Surrogate-model predictions for real and hypothetical materials (not first-principles results):

Calculations on Sr4Ca2Al9Rh3 in #166 with ML-DFT-r2SCAN yield a single-crystal elastic constant C11 of 110 GPa.

Calculations on Hf3NbGaFe4Rh2 in #187 with ML-DFT-r2SCAN yield a single-crystal elastic constant C11 of 263 GPa.

Calculations on Cr4Pd7PtRh12 in #87 with ML-DFT-r2SCAN yield a single-crystal elastic constant C11 of 330 GPa.

Calculations on Ti18Fe3Ir2Pt in #166 with ML-DFT-r2SCAN yield a single-crystal elastic constant C11 of 222 GPa.

With ML-DFT-r2SCAN, we obtain for Nb3BeN in #63 a single-crystal elastic constant C11 of 364 GPa.

With ML-DFT-r2SCAN, we obtain for Ir2YAl in #47 a single-crystal elastic constant C11 of 270 GPa.

With ML-DFT-r2SCAN, we obtain for LaY2Sb2As in #166 a single-crystal elastic constant C11 of 121 GPa.

Calculations on SrZn4Ga3 in #123 with ML-DFT-r2SCAN yield a single-crystal elastic constant C11 of 112 GPa.

Calculations on C10H19NO6 in #1 with ML-r2SCAN+rVV10 yield a single-crystal elastic constant C11 of 32 GPa.

Calculations on AuSiF6 in P-1 with ML-DFT-r2SCAN yield a single-crystal elastic constant C11 of 67 GPa.

Calculations on YPd6Sn in #123 with ML-DFT-r2SCAN yield a single-crystal elastic constant C11 of 210 GPa.

Calculations on Y3Bi3Zn2Sn in #189 with ML-DFT-r2SCAN yield a single-crystal elastic constant C11 of 101 GPa.

Calculations on Sc8Mg3NBi4 in #166 with ML-DFT-r2SCAN yield a single-crystal elastic constant C11 of 121 GPa.

With ML-DFT-r2SCAN, we obtain for NdGd3Zn4In4 in Pnma a single-crystal elastic constant C11 of 119 GPa.

With ML-DFT-r2SCAN, we obtain for CuBRuAuO6 in Im-3 a single-crystal elastic constant C11 of 352 GPa.

With ML-DFT-r2SCAN, we obtain for MnCoPt6 in #123 a single-crystal elastic constant C11 of 327 GPa.

With ML-r2SCAN+rVV10, we obtain for Sr2NiRh in #194 a single-crystal elastic constant C11 of 88 GPa.

With ML-DFT-r2SCAN, we obtain for Ti5PtGa3 in #193 a single-crystal elastic constant C11 of 253 GPa.

With ML-r2SCAN+rVV10 and r2SCAN, we obtain for HfGa2SnAs4 in #89 a single-crystal elastic constant C11 of 118 GPa.

With ML-DFT-r2SCAN, we obtain for LiLaY2Ta2Ga9 in #143 a single-crystal elastic constant C11 of 184 GPa.

With ML-DFT-r2SCAN, we obtain for Sc2ZrNi3 in Cmmm a single-crystal elastic constant C11 of 184 GPa.

With ML-DFT-r2SCAN, we obtain for LaNi8Ir4Pd3 in #12 a single-crystal elastic constant C11 of 321 GPa.

Calculations on NbCr4In in #12 with ML-DFT-r2SCAN yield a single-crystal elastic constant C11 of 205 GPa.

Calculations on La2Al3ZnCu6 in #25 with ML-DFT-r2SCAN yield a single-crystal elastic constant C11 of 158 GPa.

Calculations on CoCu3Ga6 in P3m1 with ML-DFT-r2SCAN yield a single-crystal elastic constant C11 of 197 GPa.

Calculations on BaPdAu9 in #194 with ML-DFT-r2SCAN yield a single-crystal elastic constant C11 of 145 GPa.

With ML-DFT-r2SCAN, we obtain for LaTa2NbN6 in #8 a single-crystal elastic constant C11 of 361 GPa.

Calculations on Ca2PtSn3 in #8 with ML-DFT-r2SCAN yield a single-crystal elastic constant C11 of 89 GPa.

With ML-DFT-r2SCAN, we obtain for ZrTi2Mn3Fe3Co in P-62m a single-crystal elastic constant C11 of 217 GPa.

Calculations on Zr3Pd4Li4 in #71 with ML-DFT-r2SCAN yield a single-crystal elastic constant C11 of 126 GPa.

With ML-r2SCAN+rVV10, we obtain for HgBeTe2 in Pna21 a single-crystal elastic constant C11 of 85 GPa.

Calculations on BaPtAl9 in #194 with ML-DFT-r2SCAN yield a single-crystal elastic constant C11 of 123 GPa.